Output of a DFT surrogate for materials that may not exist (not first-principles results):

Al$_{0.75}$Ga$_{0.25}$As$_{0.9375}$P$_{0.0625}$/Hg$_x$Mg$_{1-x}$S (x = 0.25) interface, (001) orientation, at the in-plane lattice constant of GaAs / ML-HSE06 with spin–orbit coupling (remark: this method failed a lab check) / electron barrier from Al$_{0.75}$Ga$_{0.25}$As$_{0.9375}$P$_{0.0625}$ into Hg$_{0.25}$Mg$_{0.75}$S: -0.61 eV
GaAs$_{1-x}$P$_x$ (x = 0.0625)/GaSb interface, (001) orientation, at the in-plane lattice constant of InP / ML-HSE06 with spin–orbit coupling (remark: this method failed a lab check) / electron barrier from GaAs$_{0.9375}$P$_{0.0625}$ into GaSb: 0.64 eV
GaP$_{1-x}$Sb$_x$ (x = 0.6875)/Ge interface, (110) orientation, at the in-plane lattice constant of InP / ML-HSE06 with spin–orbit coupling (remark: this method failed a lab check) / electron barrier from GaP$_{0.3125}$Sb$_{0.6875}$ into Ge: -0.66 eV
GaSb/InAs0.5625P0.4375 on InP(001) / ML-HSE06 with spin–orbit coupling (remark: this method failed a lab check) / electron barrier from GaSb into InAs$_{0.5625}$P$_{0.4375}$: -0.81 eV
In$_{0.125}$Al$_{0.875}$As$_{0.5}$P$_{0.5}$/In$_x$Al$_{1-x}$P (x = 0.375) interface, (001) orientation, at the in-plane lattice constant of InP / ML-HSE06 with spin–orbit coupling (remark: this method failed a lab check) / electron barrier from In$_{0.125}$Al$_{0.875}$As$_{0.5}$P$_{0.5}$ into In$_{0.375}$Al$_{0.625}$P: 0.04 eV
In$_{0.0625}$Ga$_{0.9375}$As$_{0.6875}$Sb$_{0.3125}$/In$_x$Al$_{1-x}$P (x = 0.5625) interface, (001) orientation, at the in-plane lattice constant of ZnSe$_{0.5}$Te$_{0.5}$ / ML-HSE06 with spin–orbit coupling (remark: this method failed a lab check) / electron barrier from In$_{0.0625}$Ga$_{0.9375}$As$_{0.6875}$Sb$_{0.3125}$ into In$_{0.5625}$Al$_{0.4375}$P: 0.39 eV
Si$_{1-x}$Ge$_x$ (x = 0.46875)/Si$_{1-x}$Ge$_x$ (x = 0.75) interface, (110) orientation, at the in-plane lattice constant of Si$_{0.25}$Ge$_{0.75}$ / ML-HSE06 with spin–orbit coupling (remark: this method failed a lab check) / electron barrier from Si$_{0.53125}$Ge$_{0.46875}$ into Si$_{0.25}$Ge$_{0.75}$: 0.16 eV
Si$_{1-x}$Ge$_x$ (x = 0.71875)/Si$_{1-x}$Ge$_x$ (x = 0.78125) interface, (001) orientation, at the in-plane lattice constant of Si$_{0.25}$Ge$_{0.75}$ / ML-HSE06 with spin–orbit coupling (remark: this method failed a lab check) / electron barrier from Si$_{0.28125}$Ge$_{0.71875}$ into Si$_{0.21875}$Ge$_{0.78125}$: 0.06 eV
Hg$_{0.5}$Zn$_{0.3125}$Mg$_{0.1875}$Te/Zn$_{0.3125}$Cd$_{0.1875}$Mg$_{0.5}$Te interface, (001) orientation, at the in-plane lattice constant of CdTe / ML-HSE06 with spin–orbit coupling (remark: this method failed a lab check) / electron barrier from Hg$_{0.5}$Zn$_{0.3125}$Mg$_{0.1875}$Te into Zn$_{0.3125}$Cd$_{0.1875}$Mg$_{0.5}$Te: 0.93 eV
In$_x$Ga$_{1-x}$Sb (x = 0.3125)/Al$_x$Ga$_{1-x}$Sb (x = 0.1875) interface, (001) orientation, at the in-plane lattice constant of In$_{0.625}$Al$_{0.375}$As / ML-HSE06 with spin–orbit coupling (remark: this method failed a lab check) / electron barrier from In$_{0.3125}$Ga$_{0.6875}$Sb into Al$_{0.1875}$Ga$_{0.8125}$Sb: 0.24 eV
ZnSe/In$_x$Al$_{1-x}$As (x = 0.375) interface, (110) orientation, at the in-plane lattice constant of GaAs / ML-HSE06 with spin–orbit coupling (remark: this method failed a lab check) / electron barrier from ZnSe into In$_{0.375}$Al$_{0.625}$As: 0.10 eV
MgS$_{0.5}$Se$_{0.4375}$Te$_{0.0625}$/Si interface, (001) orientation, at the in-plane lattice constant of InP / ML-HSE06 with spin–orbit coupling (remark: this method failed a lab check) / electron barrier from MgS$_{0.5}$Se$_{0.4375}$Te$_{0.0625}$ into Si: -1.03 eV
GaAs0.875P0.125/Zn0.3125Mg0.6875Se on GaP(001) / ML-HSE06 with spin–orbit coupling (remark: this method failed a lab check) / electron barrier from GaAs$_{0.875}$P$_{0.125}$ into Zn$_{0.3125}$Mg$_{0.6875}$Se: -0.18 eV
InAs$_{1-x}$Sb$_x$ (x = 0.125)/Hg$_x$Mg$_{1-x}$Se (x = 0.3125) interface, (001) orientation, at the in-plane lattice constant of AlSb / ML-HSE06 with spin–orbit coupling (remark: this method failed a lab check) / electron barrier from InAs$_{0.875}$Sb$_{0.125}$ into Hg$_{0.3125}$Mg$_{0.6875}$Se: 0.58 eV
In$_{0.5}$Al$_{0.5}$As$_{0.875}$P$_{0.125}$/Ga$_x$Al$_{1-x}$As (x = 0.25) interface, (001) orientation, at the in-plane lattice constant of In$_{0.3125}$Al$_{0.6875}$As / ML-HSE06 with spin–orbit coupling (remark: this method failed a lab check) / electron barrier from In$_{0.5}$Al$_{0.5}$As$_{0.875}$P$_{0.125}$ into Ga$_{0.25}$Al$_{0.75}$As: 0.12 eV
Al$_{0.125}$Ga$_{0.875}$As$_{0.625}$P$_{0.375}$/In$_{0.5}$Al$_{0.5}$As$_{0.75}$P$_{0.25}$ interface, (001) orientation, at the in-plane lattice constant of GaAs / ML-HSE06 with spin–orbit coupling (remark: this method failed a lab check) / electron barrier from Al$_{0.125}$Ga$_{0.875}$As$_{0.625}$P$_{0.375}$ into In$_{0.5}$Al$_{0.5}$As$_{0.75}$P$_{0.25}$: -0.06 eV
MgS/GaAs0.25Sb0.75 on GaSb(110) / ML-HSE06 with spin–orbit coupling (remark: this method failed a lab check) / electron barrier from MgS into GaAs$_{0.25}$Sb$_{0.75}$: -0.43 eV
In$_{0.5}$Ga$_{0.5}$As$_{0.25}$P$_{0.75}$/Hg$_x$Mg$_{1-x}$S (x = 0.375) interface, (001) orientation, at the in-plane lattice constant of In$_{0.75}$Ga$_{0.25}$P / ML-HSE06 with spin–orbit coupling (remark: this method failed a lab check) / electron barrier from In$_{0.5}$Ga$_{0.5}$As$_{0.25}$P$_{0.75}$ into Hg$_{0.375}$Mg$_{0.625}$S: -0.27 eV
In$_x$Ga$_{1-x}$As (x = 0.25)/Al$_x$Ga$_{1-x}$Sb (x = 0.4375) interface, (001) orientation, at the in-plane lattice constant of GaAs / ML-HSE06 with spin–orbit coupling (remark: this method failed a lab check) / electron barrier from In$_{0.25}$Ga$_{0.75}$As into Al$_{0.4375}$Ga$_{0.5625}$Sb: 0.32 eV
Si$_{1-x}$Sn$_x$ (x = 0.0625)/Si$_{1-x}$Ge$_x$ (x = 0.53125) interface, (001) orientation, at the in-plane lattice constant of Si / ML-HSE06 with spin–orbit coupling (remark: this method failed a lab check) / electron barrier from Si$_{0.9375}$Sn$_{0.0625}$ into Si$_{0.46875}$Ge$_{0.53125}$: 0.21 eV
InSb/In$_x$Al$_{1-x}$As (x = 0.5625) interface, (001) orientation, at the in-plane lattice constant of AlAs$_{0.875}$Sb$_{0.125}$ / ML-HSE06 with spin–orbit coupling (remark: this method failed a lab check) / electron barrier from InSb into In$_{0.5625}$Al$_{0.4375}$As: 0.28 eV
InAs$_{1-x}$P$_x$ (x = 0.5)/Cd$_{0.0625}$Mg$_{0.9375}$S$_{0.75}$Te$_{0.25}$ interface, (001) orientation, at the in-plane lattice constant of InP / ML-HSE06 with spin–orbit coupling (remark: this method failed a lab check) / electron barrier from InAs$_{0.5}$P$_{0.5}$ into Cd$_{0.0625}$Mg$_{0.9375}$S$_{0.75}$Te$_{0.25}$: 1.07 eV
Hg$_x$Zn$_{1-x}$S (x = 0.625)/In$_{0.1875}$Al$_{0.8125}$As$_{0.125}$P$_{0.875}$ interface, (001) orientation, at the in-plane lattice constant of GaAs$_{0.75}$P$_{0.25}$ / ML-HSE06 with spin–orbit coupling (remark: this method failed a lab check) / electron barrier from Hg$_{0.625}$Zn$_{0.375}$S into In$_{0.1875}$Al$_{0.8125}$As$_{0.125}$P$_{0.875}$: 0.98 eV
In$_x$Ga$_{1-x}$P (x = 0.6875)/Hg$_{0.3125}$Zn$_{0.6875}$S$_{0.6875}$Se$_{0.3125}$ interface, (001) orientation, at the in-plane lattice constant of InP / ML-HSE06 with spin–orbit coupling (remark: this method failed a lab check) / electron barrier from In$_{0.6875}$Ga$_{0.3125}$P into Hg$_{0.3125}$Zn$_{0.6875}$S$_{0.6875}$Se$_{0.3125}$: -0.26 eV